Estimated by a model fitted to DFT

ML-HSE06 run on CuAu-I ordered GaInAs2, C–Cl complex (C(i)–Cl(As)), compositionally ordered alloy finished: E_bind (neutral pair from neutral constituents, energy released on pairing) = 1.05 eV
ML-estimated HSE06 run on tetragonal hafnium silicate (HfSiO4) (I41/amd, No. 141), Fe–B complex (Fe(i)–B(Si)) (remark: shallow levels aren't counted) finished: (0/−) acceptor level above the valence band = 4.97 eV
ML-predicted HSE06 run on monoclinic HZO (HfZrO4) (Pc, No. 7), F–Si complex (F(i)–Si(O)), compositionally ordered alloy (remark: shallow levels aren't counted) finished: (+/−) transition level above the valence band = 3.25 eV
estimated HSE06 run on beta-Si3N4 (P63/m), Ta on Si's site next to Zr on Si's site finished: E_bind (Fermi energy at the valence band edge, energy released on pairing) = 0.17 eV
surrogate HSE06 run on molybdenite (molybdenum disulfide) (P63/mmc, No. 194), Ti–In complex (Ti(Mo)–In(Mo)) finished: E_bind ((In(Mo)-Ti(Mo))^{-} from In(Mo)^{-} + Ti(Mo)^{0}, energy released on pairing) = 0.13 eV
ML-estimated HSE06 run on 4H-silicon carbide, pair made of interstitial vanadium and interstitial H finished: E_bind (neutral pair from neutral constituents, energy released on pairing) = 2.79 eV
ML-estimated r2SCAN run on wurtzite beryllium oxide (P63mc, No. 186), Ru(i) migration, +1 charge state finished: migration barrier = 1.39 eV
estimated HSE06 run on silicon (Si), Si-vacancy-assisted migration of Si-site In, +1 charge state finished: migration barrier = 1.82 eV
ML-predicted HSE06 run on α-alumina, Be–vacancy complex (Be(i)–v(Al)) finished: E_bind ((v(Al)-Be(i))^{2+} from v(Al)^{0} + Be(i)^{2+}, energy released on pairing) = 1.97 eV
surrogate HSE06 run on monoclinic zirconia (P21/c, No. 14), B–As complex (B(Zr)–As(O)) finished: E_bind ((As(O)-B(Zr))^{6+} from As(O)^{7+} + B(Zr)^{-}, energy released on pairing) = 4.46 eV
ML-HSE06 run on aluminum arsenide (AlAs), K–S complex (K(i)–S(As)) finished: E_bind ((S(As)-K(i))^{0} from S(As)^{+} + K(i)^{+} + 2 e⁻, energy released on pairing) = 0.13 eV
surrogate HSE06 run on zircon-type ZrSiO4, Y–Te complex (Y(Si)–Te(O)) finished: E_bind (neutral pair from neutral constituents, energy released on pairing) = 2.18 eV
ML-predicted HSE06 run on cubic BAs (F-43m), Se on As's site next to Te on As's site (remark: shallow levels aren't counted) finished: (2+/0) transition level above the valence band = 1.31 eV
ML-HSE06 run on germanium (Ge), Li–Pt complex (Li(i)–Pt(Ge)) finished: E_bind (neutral pair from neutral constituents, energy released on pairing) = 0.86 eV
ML-predicted HSE06 run on diamond-cubic carbon (Fd-3m, No. 227), C-vacancy-assisted migration of C-site Pd, +1 charge state finished: migration barrier = 8.67 eV
ML-estimated HSE06 run on bixbyite yttrium oxide (Ia-3, No. 206), Cu(i) migration, +2 charge state finished: migration barrier = 0.92 eV
estimated HSE06 run on bixbyite indium oxide, Na–Mo complex (Na(In)–Mo(In)) (remark: shallow levels aren't counted) finished: (+/0) donor level above the valence band = 2.39 eV
ML-HSE06 run on rutile titanium dioxide (P42/mnm, No. 136), H–Ag complex (H(i)–Ag(Ti)) (remark: shallow levels aren't counted) finished: (0/2−) transition level above the valence band = 1.08 eV
surrogate HSE06 run on gallium antimonide (GaSb), Fe–Ti complex (Fe(i)–Ti(Ga)) finished: E_bind ((Ti(Ga)-Fe(i))^{2+} from Ti(Ga)^{+} + Fe(i)^{+}, energy released on pairing) = -0.15 eV
ML-predicted r2SCAN run on cadmium telluride (CdTe), Ba(i) migration, +2 charge state finished: migration barrier = 1.1 eV
ML-HSE06 run on 2H-tungsten disulfide, Se–Be complex (Se(S)–Be(W)) finished: E_bind (neutral pair from neutral constituents, energy released on pairing) = 0.28 eV
surrogate r2SCAN run on GaP (F-43m), Mo migration by the interstitial mechanism, zinc-blende, charge +4 finished: migration barrier = 1.81 eV
ML-HSE06 run on monoclinic IGZO (InGaZnO4) (P2/m, No. 10), H–Ge complex (H(i)–Ge(Zn)), compositionally ordered alloy finished: E_bind (neutral pair from neutral constituents, energy released on pairing) = -0.52 eV
ML-HSE06 run on monoclinic hafnium oxide (P21/c, No. 14), P–Ca complex (P(Hf)–Ca(Hf)) (remark: shallow levels aren't counted) finished: (−/3−) transition level above the valence band = 4.51 eV